Machine-learning estimates, not calculations

film of TaN(10-10) [P-62m] on NaAlF4(010) [Cmcm] | estimated r²SCAN+rVV10 (remark: this method failed a lab check: work of separation) | interface separation energy: 0.92 J m-2